Machine-learning estimates, not calculations

1. AlB2-type yttrium disilicide (10-10)/uranium trioxide (100) interface: ML-predicted r2SCAN+rVV10 (remark: this method failed a lab check: work of separation) work of separation (WoS) 1.7 J/m^2
2. CaCd₂P₂ (10-11)/tin selenide (100) (Pnma) interface: ML-predicted r2SCAN+rVV10 work of separation (WoS) 0.5 J/m^2
3. Immm Nb3B4(001) on R-3m PdCoO2(01-15): ML-predicted r2SCAN+rVV10 work of separation (WoS) 4 J/m^2
4. P63/mmc Sr(0001) on P3121 GeO2(10-10): ML-predicted r2SCAN+rVV10 (remark: this method failed a lab check: work of separation) work of separation (WoS) 3.8 J/m^2
5. Pm-3m LiTl(110) on P6/mmm LaZn5(10-10): ML-predicted r2SCAN+rVV10 work of separation (WoS) 1.5 J/m^2
6. Hf₃Te₂ (001)/La₃TaO₇ (001) interface: ML-predicted r2SCAN+rVV10 (remark: this method failed a lab check: work of separation) work of separation (WoS) 0.5 J/m^2
7. P63/mmc AuSn(0001) on Pm-3m ErMg(100): ML-predicted r2SCAN+rVV10 work of separation (WoS) 3.3 J/m^2
8. IrGe₄ (0001)/Mo₃Ga (111) interface: ML-predicted r2SCAN+rVV10 work of separation (WoS) 3.9 J/m^2
9. Ni(111) on KBr(001) (rock salt structure): ML-predicted r2SCAN+rVV10 (remark: this method failed a lab check: a work of adhesion's change between two substrates) interfacial cleavage energy 0.5 J/m^2
10. lead sulfide (111)/argon (111) interface: ML-predicted r2SCAN+rVV10 work of separation (WoS) 0.1 J/m^2
11. tantalum (111)/platinum manganese (110) interface: ML-predicted r2SCAN+rVV10 work of separation (WoS) 4.2 J/m^2
12. Hf-ended orthorhombic perovskite-structured strontium hafnate (101) covered by CuZn (110): ML-predicted r2SCAN+rVV10 (remark: this method failed a lab check: a work of adhesion's change between two substrates) interfacial cleavage energy 1.1 J/m^2